Estimates for ideal, clean interfaces

Within surrogate r2SCAN+rVV10, LaSe(100) (Fm-3m) on a BaNb4O6(001) (P4/mmm) substrate is found to have a work of separation W_sep of 2.23 J/m².
Within surrogate r2SCAN+rVV10, Ir(110) (Fm-3m) on a LaInO3(110) (Pnma) substrate (remark: this method failed a lab check: work of separation) is found to have a work of separation W_sep of 2 J/m².